# Predictions of a model fitted to DFT (not calculations)

ML-r2SCAN with HSE06 band edges run on Ca6N2Te3 [R-3c, No. 167], nitrogen monovacancy (VN) (remark: further charges may be stable) finished: (0/+1) thermodynamic transition level above the valence band edge = 2.52 eV
ML-r2SCAN with HSE06 band edges run on RhInSr3O6 [R-3c, No. 167], neodymium substitutional on strontium (NdSr) (remark: further charges may be stable; 4f levels left out) finished: (0/+1) thermodynamic transition level above the valence band edge = 2.72 eV
ML-r2SCAN with HSE06 band edges run on Ga3O3(PO4) [R3m], Al on Ga's site (remark: further charges may be stable) finished: (0/+1) thermodynamic transition level above the valence band edge = 1.11 eV
ML-hybrid DFT (HSE06) run on Cd2CaSeO2 [P-1, No. 2], selenium interstitial (Se_i) (remark: further charges may be stable) finished: (0/+1) thermodynamic transition level above the valence band edge = 0.63 eV
ML-r2SCAN+rVV10 with HSE06 band edges run on Zn2SiS2 [R3m, No. 160], sulfur-on-silicon antisite defect (SSi) (remark: further charges may be stable) finished: (0/+1) thermodynamic transition level above the valence band edge = 0.95 eV
ML-r2SCAN with HSE06 band edges run on ZnBa2N2 [I4/mmm, No. 139], terbium substitutional on zinc (TbZn) (remark: further charges may be stable; 4f levels left out) finished: (0/+1) thermodynamic transition level above the valence band edge = 1.09 eV
ML-r2SCAN with HSE06 band edges run on Hf3Sn7O20 [Cmmm], N on O's site (remark: further charges may be stable) finished: (0/+1) thermodynamic transition level above the valence band edge = 0.42 eV
ML-DD-RSH-CAM run on P2SeS2 [P21/c], Se on P's site (remark: further charges may be stable) finished: (0/+1) thermodynamic transition level above the valence band edge = 1.29 eV
ML-r2SCAN+rVV10 with HSE06 band edges run on SnMgAs2 [I-42d, No. 122], tin interstitial (Sn_i) (remark: further charges may be stable) finished: (0/+1) thermodynamic transition level above the valence band edge = 1.10 eV
ML-DD-RSH-CAM run on C9H7NO4Zn [C2/c], F on O's site (remark: further charges may be stable) finished: (0/+1) thermodynamic transition level above the valence band edge = 4.24 eV
ML-r2SCAN with HSE06 band edges run on LaYCl6 [P4122], Cl vacancy (remark: further charges may be stable) finished: (0/+1) thermodynamic transition level above the valence band edge = 4.61 eV
ML-r2SCAN with HSE06 band edges run on Cd2Cu2Sr3P4 [P-3m1, No. 164], phosphorus monovacancy (VP) (remark: further charges may be stable) finished: (0/+1) thermodynamic transition level above the valence band edge = 0.50 eV